cubic Gd2O3, Gd-site Ti (Ti(Gd)) by ML-r2SCAN with HSE06 band edges (remark: further charges may be stable) → (+/0) charge transition level above the VBM 3.79 eV
Nb2Ba2O7 (#36), H interstitial (H(i)) by ML-DD-RSH-CAM (remark: further charges may be stable) → (+/0) charge transition level above the VBM 4.52 eV
TiGdNaO4 (#113), interstitial Na (Na(i)) by ML-HSE (remark: further charges may be stable) → (+/0) charge transition level above the VBM 3.99 eV
SrSc2(SeO3)4 (P-1), Cl on O's site by ML-HSE (remark: further charges may be stable) → (+/0) charge transition level above the VBM 2.82 eV
HfSnS3 (Pnma), interstitial H by ML-r2SCAN+rVV10 with HSE06 band edges (remark: further charges may be stable) → (+/0) charge transition level above the VBM 1.41 eV
CaSe (#225), interstitial Se (Se(i)) by ML-HSE (remark: further charges may be stable) → (+/0) charge transition level above the VBM 0.27 eV
NbS3 (#2), S-site O (O(S)) by ML-HSE (remark: further charges may be stable) → (+/0) charge transition level above the VBM 0.43 eV
Ca2Te3O8 (#2), O-site F (F(O)) by ML-r2SCAN with HSE06 band edges (remark: further charges may be stable) → (+/0) charge transition level above the VBM 2.83 eV
GaNdBaO4 (#19), Nd-on-Ga antisite (Nd(Ga)) by ML-HSE (remark: further charges may be stable; 4f levels left out) → (+/0) charge transition level above the VBM 0.86 eV
CaB2C2 (#140), C-site Al (Al(C)) by ML-r2SCAN with HSE06 band edges (remark: further charges may be stable) → (+/0) charge transition level above the VBM 0.74 eV
Ag2VO6As (#2), As-site Te (Te(As)) by ML-HSE (remark: further charges may be stable) → (+/0) charge transition level above the VBM 1.84 eV
Mg6Se5S (#12), S-site P (P(S)) by ML-HSE (remark: further charges may be stable) → (+/0) charge transition level above the VBM 0.43 eV
SrBa2O3 (#71), Ba-site La (La(Ba)) by ML-DD-RSH-CAM (remark: further charges may be stable) → (+/0) charge transition level above the VBM 4.89 eV
MoErO4Cl (#12), Er-site Zr (Zr(Er)) by ML-r2SCAN with HSE06 band edges (remark: further charges may be stable; 4f levels left out) → (+/0) charge transition level above the VBM 2.62 eV
PtSiSb (#61), Sb-site W (W(Sb)) by ML-HSE (remark: further charges may be stable) → (+/0) charge transition level above the VBM 0.12 eV
HfSe3 (P21/m), Cl on Se's site by ML-HSE (remark: further charges may be stable) → (+/0) charge transition level above the VBM 0.93 eV
NbGaBa2O6 (#225), O-site F (F(O)) by ML-r2SCAN with HSE06 band edges (remark: further charges may be stable) → (+/0) charge transition level above the VBM 3.99 eV
HgCd3S4 (P-43m), Sm on Cd's site by ML-r2SCAN+rVV10 with HSE06 band edges (remark: further charges may be stable; 4f levels left out) → (+/0) charge transition level above the VBM 1.64 eV
ordered CdGeAs1.5P0.5 (#5), H interstitial (H(i)) by ML-HSE (remark: further charges may be stable) → (+/0) charge transition level above the VBM 0.78 eV
Pt3Ca2O8 (#166), Ca-site Ag (Ag(Ca)) by ML-HSE (remark: further charges may be stable) → (+/0) charge transition level above the VBM 0.01 eV
YPO4 (P21/c), interstitial Y by ML-HSE (remark: further charges may be stable) → (+/0) charge transition level above the VBM 6.01 eV
Mg2CaAs2 (#164), Ca-site Sr (Sr(Ca)) by ML-r2SCAN with HSE06 band edges (remark: further charges may be stable) → (+/0) charge transition level above the VBM 0.01 eV
InAlP2 (P-4m2), Si on In's site by ML-HSE (remark: further charges may be stable) → (+/0) charge transition level above the VBM 2.22 eV
Tl3CsSe2 (#12), Tl-site Al (Al(Tl)) by ML-r2SCAN+rVV10 with HSE06 band edges (remark: further charges may be stable) → (+/0) charge transition level above the VBM 0.82 eV